## glassy Fe72Si16Co12
ML-r2SCAN meta-GGA results
remark: a learned potential made the glass; the modulus is about 15% above a fully relaxed glass's
Young's modulus E: 158 GPa

## 77.3MgO-19.6HfO2-3.1Nb2O5 glass (mol%)
ML-r²SCAN+rVV10 results
remark: a learned potential made the glass
Young's modulus E: 131 GPa

## amorphous In55Sn30Hf15 oxide
ML-r²SCAN+rVV10 results
remark: a learned potential made the glass
Young's modulus E: 119 GPa

## Zr14Te86 glass
ML-r²SCAN+rVV10 results
remark: a learned potential made the glass
Young's modulus E: 21.3 GPa

## amorphous Si65In23Ti12 oxide
ML-r²SCAN+rVV10 results
remark: a learned potential made the glass
Young's modulus E: 71 GPa

## 63.5ZnO-30.7WO3-5.8Ga2O3 glass (mol%)
ML-r²SCAN+rVV10 results
remark: a learned potential made the glass
Young's modulus E: 61 GPa

## amorphous Si45H46O9 at 1.844 g/cm³
ML-r²SCAN+rVV10 results
remark: a learned potential made the glass
Young's modulus E: 44.1 GPa

## Al0.34Ti0.32Zr0.26La0.08O1.069N0.48 glass
ML-r²SCAN+rVV10 results
remark: a learned potential made the glass
Young's modulus E: 143 GPa

## 51.8ZnO-20.5Ga2O3-27.7GeO2 glass (mol%)
ML-r²SCAN+rVV10 results
remark: a learned potential made the glass
Young's modulus E: 89 GPa

## amorphous Ca63Fe25Y12
ML-r2SCAN meta-GGA results
remark: a learned potential made the glass; the modulus is about 15% above a fully relaxed glass's
Young's modulus E: 22.9 GPa

## Na0.65Y0.22Ta0.13O0.801N0.12 glass
ML-r²SCAN+rVV10 results
remark: a learned potential made the glass
Young's modulus E: 56 GPa

## Si0.94Zr0.06O0.068N1.288 glass
ML-r²SCAN+rVV10 results
remark: a learned potential made the glass
Young's modulus E: 241 GPa

## amorphous W86Nb14 oxide
ML-r²SCAN+rVV10 results
remark: a learned potential made the glass
Young's modulus E: 39.9 GPa

## amorphous Si61Sn29Hf10 oxide
ML-r²SCAN+rVV10 results
remark: a learned potential made the glass
Young's modulus E: 75 GPa

## amorphous Ge42Sb16Te42
ML-r²SCAN+rVV10 results
remark: a learned potential made the glass
Young's modulus E: 31.1 GPa

## amorphous Ga43Si8Te31Se18
ML-r²SCAN+rVV10 results
remark: a learned potential made the glass
Young's modulus E: 39.4 GPa